Surrogate-model predictions

We ran ML-estimated r2SCAN+rVV10 on P63/mmc LiNbO2(0001) on R-3 CaSnF6(11-20) and found that its ideal work of separation is 0.96 J/m^2. We ran ML-estimated r2SCAN+rVV10 on Fm-3m NdTe(100) on Fm-3m Al(100) and found that its ideal work of separation is 1.23 J/m^2. We ran ML-estimated r2SCAN+rVV10 on palladium diarsenide (110) deposited on niobium phosphide (001) and found that its ideal work of separation is 3.16 J/m^2. When gold (110) deposited on iron monoboride (001) is calculated with ML-estimated r2SCAN+rVV10, the ideal work of separation is 2.82 J/m^2. When YZn (100) deposited on Mo3Ge (100) is calculated with ML-estimated r2SCAN+rVV10, the ideal work of separation is 3.84 J/m^2. We ran ML-estimated r2SCAN+rVV10 on tetragonal barium titanate (110) deposited on silicon (110) and found that its ideal work of separation is 1.95 J/m^2. When cobalt(II) fluoride (101) deposited on rhombohedral molybdenum disulfide (0001) is calculated with ML-estimated r2SCAN+rVV10, the ideal work of separation is 0.33 J/m^2. We ran ML-estimated r2SCAN+rVV10 on tetragonal molybdenum dioxide (101) deposited on SrPd2 (111) and found that its ideal work of separation is 2.49 J/m^2.